Learned estimates of DFT results for real and hypothetical materials (not calculations):

When the (10-1) surface of PuTi2O6 [C2/m] (from the bulk band edges) is calculated with ML-r2SCAN, the ionization potential (IP) is 6.54 eV.
When the (101̄4) surface of BaSeF₆ [R3̄m] (from the bulk band edges) is calculated with ML-HSE06, the ionization potential (IP) is 7.63 eV.
When the (1 1 0) surface of Ag₂AsPPb₂O₁₀ [C2/c] (from the bulk band edges) is calculated with ML-r2SCAN, the ionization potential (IP) is 5.98 eV.
When the (1 1 0) surface of Na₄Pd₂Br₇Cl [P4/mmm] (from the bulk band edges) is calculated with ML-r²SCAN+rVV10, the ionization potential (IP) is 5.50 eV.
We ran ML-HSE06 on the (101̄1̄) surface of Sr₃As₂ [P3̄m1] (from the bulk band edges) and found that its ionization potential (IP) is 3.18 eV.
When the (111) surface of Be11Si7O22N2 [P1] (from the bulk band edges) is calculated with ML-HSE06, the ionization potential (IP) is 7.95 eV.
When the (110) surface of Ga2TeS2 [I41md] (from the bulk band edges) is calculated with ML-r²SCAN+rVV10, the ionization potential (IP) is 5.75 eV.
When the (2 0 1̄) surface of LaIn₂GaS₆ [P2₁/m] (from the bulk band edges) is calculated with ML-r²SCAN+rVV10, the ionization potential (IP) is 6.59 eV.
We ran ML-HSE06 on the (10-12) surface of Tl3In2Br9 [P63/mmc] (from the bulk band edges) and found that its ionization potential (IP) is 7.24 eV.
We ran ML-r2SCAN on the (123̄2) surface of ScAl(BO₃)₂ [R3̄] (from the bulk band edges) and found that its ionization potential (IP) is 8.09 eV.
When the (2 1 1) surface of Mg₂MoO₄ [Fd3̄m] (from the bulk band edges) is calculated with ML-r²SCAN+U, the ionization potential (IP) is 5.37 eV.
When the (011) surface of Sc2(CN2)3 [Pm] (from the bulk band edges) is calculated with ML-r2SCAN, the ionization potential (IP) is 6.77 eV.
We ran ML-HSE06 on the (2 1 0) surface of Rb₃SbSe₃ [P2₁3] (from the bulk band edges) and found that its ionization potential (IP) is 4.56 eV.
When the (0 0 1) surface of CsKMoS₄ [P2₁/c] (from the bulk band edges) is calculated with ML-HSE06, the ionization potential (IP) is 5.50 eV.
We ran ML-HSE06 on the (0 0 1) surface of triclinic Mg₂V₂O₇ (from the bulk band edges) and found that its ionization potential (IP) is 8.46 eV.
We ran ML-r2SCAN on the (0 0 1) surface of LiGeSeS [P2₁/c] (from the bulk band edges) and found that its ionization potential (IP) is 5.55 eV.
When the (1 1 0) surface of MgTiRhIn [F4̄3m] (from the bulk band edges) is calculated with ML-r2SCAN, the ionization potential (IP) is 4.21 eV.
When the (1 1 0) surface of ZnV₂O₆ [Imm2] (from the bulk band edges) is calculated with ML-HSE06, the ionization potential (IP) is 8.77 eV.
We ran ML-HSE06 on the (1 1 0) surface of SrY₄O₇ [C2/c] (from the bulk band edges) and found that its ionization potential (IP) is 5.43 eV.
We ran ML-HSE06 on the (112̄2) surface of CsAgGeF₆ [P312] (from the bulk band edges) and found that its ionization potential (IP) is 7.78 eV.
We ran ML-r2SCAN on the (0 1 0) surface of LiAl₃GaAg₃S₈ [F222] (from the bulk band edges) and found that its ionization potential (IP) is 6.32 eV.
When the (101) surface of CuAl2PSe2 [I-4m2] (from the bulk band edges) is calculated with ML-r2SCAN, the ionization potential (IP) is 5.17 eV.
When the (0 0 1) surface of LuSmO₃ [Pnma] (from the bulk band edges) is calculated with ML-HSE06 (remark: 4f levels left out), the ionization potential (IP) is 6.10 eV.
We ran ML-HSE06 on the (0 0 1) surface of ZrTe₂O₂(P₂O₇)₂ [P2₁/c] (from the bulk band edges) and found that its ionization potential (IP) is 8.58 eV.